Rough figures, taken from calculations and perturbed at random.

The entry for C in place of Ge or Si at the interface of Ge on Si(001) (1.69×10¹⁴ per cm²) records the approximate r2SCAN shift of the band offsets (Ge less Si) as about -0.02 eV.
The approximate HSE06 data give the top of the highest hop in which the guest moves for diffusion of the Ti_Zn-v_Zn complex in ZnO (net charge 0) as 1.4 eV.
At the approximate HSE06 level, the metastable transition level above valence band (-1/-2) for an Al dopant on a Zr site adjacent to an Al dopant on a Hf site (Al_Zr–Al_Hf) in monoclinic HfZrO4 (Pc, an ordered alloy) is 1.4 eV.
If you need the energy relative to the main interface site (in place of Sb, in the third atomic layer of GaSb) for the InAs/GaSb(001) heterojunction with an interfacial Bi_Sb defect (1.33×10¹⁴ per cm²), approximate HSE06 gives 0.0 eV.
For reference, the approximate r2SCAN+rVV10 with HSE06 band edges hole barrier from the lower sheet into the upper for MoSeS/BiOBr bilayer (remark: this method failed a lab check: barrier for holes) is about -1.94 eV.
The entry for a substitutional Mg impurity (Al or Ga site) at the Al0.5Ga0.5As/GaAs(001) interface (1.56×10¹⁴ per cm²) records the approximate r2SCAN segregation energy (from the interior of Al0.5Ga0.5As) as about 0.0 eV.
If approximate r2SCAN with HSE06 band edges is used for an ErSi/Si(001) Schottky junction, with Ti segregated at the interface (remark: this method failed its lab check; 4f levels left out), the resulting hole barrier is about 0.77 eV.
For the interface of InGaAs (In fraction 0.4375) with InAlAs (In fraction 0.375) on a (001) InP substrate, we find the approximate HSE06+SOC electron barrier from the first layer into the second to be 0.56 eV.
Density functional theory with approximate r2SCAN+rVV10 with HSE06 band edges puts the hole barrier from the lower sheet into the upper for SnS/HfSeS bilayer (remark: this method failed a lab check: barrier for holes) at -0.56 eV.
Here the hole barrier for crystalline MoWN2 on top of a-ZrO2, with 7 O/nm² at the interface (remark: a learned potential made the glass; doubtful) is given by approximate r2SCAN with HSE06 band edges as about 4.03 eV.
The hole barrier for NbSi2 on 4H-SiC(000-1) (remark: this method failed its lab check), according to approximate r2SCAN with HSE06 band edges, is 2.4 eV.
At the approximate r2SCAN+rVV10 with HSE06 band edges level, the valence offset (film less substrate) for the BaZnF4(010) (Cmc21)/CuScS2(11-20) (P3m1) heterojunction is about -5.01 eV.
Checked the approximate HSE06+SOC electron barrier from the first layer into the second for MgS0.625Se0.375/CdS0.9375Se0.0625 on InP(110) and got -1.09 eV.
Here the binding energy (positive if they attract) (between neutral defects) for a missing Sn atom adjacent to a Nb dopant on a Sn site (v_Sn–Nb_Sn) in tetragonal rutile SnO2 (remark: the host may rearrange around Nb_Sn–v_Sn(0); Nb_Sn–v_Sn can rearrange into a lower defect; v_Sn(0) can rearrange into a lower defect; the host may rearrange around v_Sn(0); v_Sn can rearrange into a lower defect) is given by approximate HSE06 as about 3.11 eV.
Within approximate r2SCAN, the transition level above valence band (+2/+1) for interstitial O adjacent to an Al dopant on a Ga site (O_i–Al_Ga) in monoclinic InGaZnO4 (P2/m, an ordered alloy) comes to -1.09 eV.
The approximate r2SCAN+rVV10 prediction for the work of separation of SrTiO3(110) (Pm-3m) with a Sr3As4(010) (Fdd2) overlayer is 0.9 J/m².
For Cl on O's site next to a vacancy of O in monoclinic ZrO2 (P21/c), approximate HSE06 gives the transition level above valence band (+1/0) as 4.62 eV.
